crystal & symmetry & functional & estimated band gap Eg [eV] \\
\hline
CaNi4Si2 & P42/mnm & ML-r2SCAN meta-GGA & 0.00 \\